* Zn₀.₇La₀.₃O₀.₈₄Be₀.₂₁/4H-SiC stack: ML-r²SCAN with hybrid band edges (remark: a learned potential made the glass; this method failed a lab check) electron barrier -0.9 eV
* Y₀.₆Al₀.₄O₁.₅/AlGaAs₂ stack: ML-r²SCAN with hybrid band edges (remark: a learned potential made the glass; this method failed a lab check) electron barrier 1.4 eV
* Si₀.₆Al₀.₄O₁.₅₄N₀.₁₇/MoS₂ monolayer stack: ML-r²SCAN with hybrid band edges (remark: a learned potential made the glass; this method failed a lab check) electron barrier 2.6 eV
* amorphous Pr0.6Si0.4O1.7 on monolayer MoSe2: ML-r²SCAN with hybrid band edges (remark: a learned potential made the glass; this method failed a lab check; 4f levels left out) electron barrier 3.0 eV
* amorphous P2Si2O9 on Ge7Sn: ML-r²SCAN with hybrid band edges (remark: a learned potential made the glass; this method failed a lab check) electron barrier 4.6 eV
* Ga₀.₉Y₀.₁O₁.₅/Ge stack: ML-r²SCAN with hybrid band edges (remark: a learned potential made the glass; this method failed a lab check) electron barrier 0.6 eV
* Pr₂Si₂O₇/4H-SiC stack: ML-r²SCAN with hybrid band edges (remark: a learned potential made the glass; this method failed a lab check; 4f levels left out) electron barrier 1.6 eV
* amorphous Sc0.7Al0.3O1.5 on GaN: ML-r²SCAN with hybrid band edges (remark: a learned potential made the glass; this method failed a lab check) electron barrier 2.0 eV
* Nb₀.₉Dy₀.₁O₁.₇₅N₀.₄₄/InGaP₂ stack: ML-r²SCAN with hybrid band edges (remark: a learned potential made the glass; this method failed a lab check; 4f levels left out) electron barrier 0.4 eV
* Ti₀.₉Ho₀.₁O₁.₉₅/GaN stack: ML-r²SCAN with hybrid band edges (remark: a learned potential made the glass; this method failed a lab check; 4f levels left out) electron barrier 0.7 eV
* Al₀.₈Si₀.₂O₁.₆/MoTe₂ monolayer stack: ML-r²SCAN with hybrid band edges (remark: a learned potential made the glass; this method failed a lab check) electron barrier 1.6 eV
* Si₂Tb₂O₇/Si stack: ML-r²SCAN with hybrid band edges (remark: a learned potential made the glass; this method failed a lab check; 4f levels left out) electron barrier 2.2 eV